1. monoclinic Ca-Mg-Ir compound Ca<sub>4</sub>MgIr [C2/c]: ML-r2SCAN, quasi-harmonic to first order mean linear thermal expansion coefficient at 300 K from r2SCAN 17.3 ×10⁻⁶ K⁻¹
2. amorphous Si59Co32Al9 oxynitride with 21% N: ML-r2SCAN+rVV10 (remark: a learned potential made the glass) density 3.21 g/cm³
3. crystalline AlIr/Al<sub>2</sub>O<sub>3</sub> stack: ML-r2SCAN (remark: a learned potential made the glass) work of adhesion W<sub>ad</sub> for rigid separation 2.40 J m⁻²
4. ScNi<sub>2</sub>(100)/CdZnTe<sub>2</sub>(100) [zincblende (110)]: ML-r2SCAN+rVV10 (remark: this method failed a lab check) work of separation W<sub>sep</sub> 1.94 J m⁻²